Task: estimate the ML-r2SCAN+rVV10 result for a neutral Ga vacancy in Ga4AsP3 (P-43m) (Ga-rich).
Answer: E$_{f}$ 4.5 eV

Task: estimate the ML-r2SCAN+rVV10 result for the radium rhenium oxide RaRe$_{2}$O$_{8}$ (P-3m1).
Answer: electron band mass 2.4 m₀

Q: What does ML-r²SCAN give for Na$_{2}$Sr$_{2}$B$_{3}$O$_{10}$ (Pna2$_{1}$)?
A: The compression modulus is 55 GPa.

Task: estimate the ML-r²SCAN result for the (14-50) facet of Cu$_{4}$Cd$_{3}$ intermetallic (R-3).
Answer: surface energy per unit area 1.0 J/m²

Q: What does ML-r2SCAN+U give for BeMn2F6 (C2/c)?
A: The predicted band gap E$_{g}$ is 4.4 eV.

Q: What does ML-r²SCAN give for Ga$_{6}$CON$_{4}$ (P2$_{1}$)?
A: The compression modulus is 182 GPa.

Task: estimate the ML-RPBE result for the (01-12) surface of TmMgScCS2 (P3m1).
Answer: energy of hydrogen adsorption with the revised Perdew–Burke–Ernzerhof (RPBE) functional -0.4 eV

Q: What does ML-r²SCAN give for the zinc titanium molybdenum nitride Zn$_{2}$TiMoN$_{4}$ (R-3m)?
A: The predicted band gap E$_{g}$ is 0.0 eV.

Q: What does ML-r2SCAN+rVV10 with HSE06 band edges give for a cubic HfN (100) contact on cubic ZnS (111)A (remark: this method failed a lab check)?
A: The n-SBH is 0.7 eV.

Task: estimate the ML-r2SCAN with HSE06's shift result for amorphous Hf44Al31Y25 oxide (remark: a learned potential made the glass; this method failed a lab check).
Answer: predicted Tauc gap 5.7 eV

Task: estimate the ML-r²SCAN result for a-As–Se–S (23 at.% As, 42 at.% Se and 35 at.% S) (remark: a learned potential made the glass).
Answer: static relative permittivity ε$_{r}$ 8

Task: estimate the ML-r²SCAN result for Sr$_{3}$MgCo$_{8}$Sb$_{6}$P$_{2}$(001) surface (I4/mmm).
Answer: E$_{vac}$ − E$_{F}$ 2.1 eV

Q: What does ML-r2SCAN+rVV10 give for the aluminum niobium oxide AlNbO$_{3}$ (C222)?
A: The electron band mass is 1.5 m₀.

Q: What does ML-r2SCAN+rVV10 give for a-Ge–As–S (32 at.% Ge, 41 at.% As and 27 at.% S) (remark: a learned potential made the glass)?
A: The density (d) is 4.2 g cm⁻³.

Task: estimate the ML-r2SCAN+rVV10 result for bilayer MnGeTe$_{3}$ (remark: this method failed a lab check).
Answer: work of separation W$_{sep}$ 0.33 J/m²

Task: estimate the ML-DD-RSH-CAM with spin-orbit coupling result for Be$_{2}$GeTiN$_{4}$ (I-42m).
Answer: predicted band gap E$_{g}$ 4.4 eV

Q: What does ML-r2SCAN+rVV10 with HSE06 band edges give for 1L-PtTe$_{2}$ on a Zr (0001) electrode (remark: this method failed a lab check)?
A: The n-SBH is 1.0 eV.

Task: estimate the ML-r2SCAN+D3 result for a-Ge–Si–Sb–Te–S (12 at.% Ge, 11 at.% Si, 8 at.% Sb, 45 at.% Te and 24 at.% S) (remark: a learned potential made the glass).
Answer: formation energy -0.2 eV/atom

Task: estimate the ML-r²SCAN result for amorphous Ca78B19C3 (remark: a learned potential made the glass).
Answer: formation energy 0.0 eV/atom

Task: estimate the ML-r2SCAN+rVV10 with HSE06 band edges result for an orthorhombic NdRhO$_{3}$ (001)/tetragonal CuInSe$_{2}$ (110) heterostructure (remark: 4f levels left out).
Answer: VBM of NdRhO$_{3}$ relative to CuInSe$_{2}$ -0.5 eV

Q: What does ML-r²SCAN give for K3PuO4(OH)2·H2O (P21/c)?
A: The formation energy per atom is -1.8 eV/atom.

Task: estimate the ML-r2SCAN with hybrid band edges result for the interface between Ge$_{0.7}$Nb$_{0.3}$O$_{2.15}$ and Ge (remark: a learned potential made the glass; this method failed a lab check).
Answer: electron barrier height 1.6 eV

Q: What does ML-r2SCAN+rVV10 give for HfGeTe$_{3}$(100) surface (Pnma) (from the bulk band edges)?
A: The ionization potential (IP) is 4.8 eV.

Task: estimate the ML model of the study of adsorption in HSE06+D4 (starting from r2SCAN's structures) result for the (201) surface of Ti4Os3O14 (Cmmm).
Answer: HSE06-D4 E$_{ad}$ of N 0.9 eV

Q: What does ML-r2SCAN with HSE06 band edges give for Ru on P's site in FeP2 (Pnnm) (in the growth that favours it most) (remark: further charges may be stable)?
A: The energy of defect formation with the Fermi level at the gap centre is 3.1 eV.

Task: estimate the ML-r2SCAN+rVV10 result for C8H7N3O3S (P-1).
Answer: predicted band gap E$_{g}$ 2.5 eV

Task: estimate the ML-HSE06 + spin-orbit coupling result for an Al$_{0.125}$Ga$_{0.875}$As/In$_{0.1875}$Al$_{0.0625}$Ga$_{0.75}$As$_{0.375}$P$_{0.625}$ heterostructure, (001) orientation, at the in-plane lattice constant of In$_{0.5}$Al$_{0.5}$As (remark: this method failed a lab check).
Answer: VBM of Al$_{0.125}$Ga$_{0.875}$As relative to In$_{0.1875}$Al$_{0.0625}$Ga$_{0.75}$As$_{0.375}$P$_{0.625}$ 0.1 eV

Task: estimate the ML-r2SCAN+rVV10 with HSE06 band edges result for V(110) on Zr-ended SrZrO3(010) (orthorhombic perovskite structure).
Answer: n-SBH 1.2 eV

Task: estimate the ML-r²SCAN result for SiGe (110) with a Ti$_{2}$N overlayer.
Answer: interface energy 1.1 J/m²

Task: estimate the ML-r²SCAN result for the silver terbium sulfide AgTbS$_{2}$ (R-3m) (remark: 4f levels left out).
Answer: predicted band gap E$_{g}$ 2.3 eV

Task: estimate the ML-r²SCAN result for the (0001) surface of Ba3BeO4 (R-3c).
Answer: ionization potential (IP) 3.2 eV

Task: estimate the ML-r²SCAN result for amorphous hafnium silicon zirconium oxide (Si/(Hf+Si+Zr) = 0.16, Zr/(Hf+Si+Zr) = 0.06) (remark: a learned potential made the glass).
Answer: static relative permittivity ε$_{r}$ 16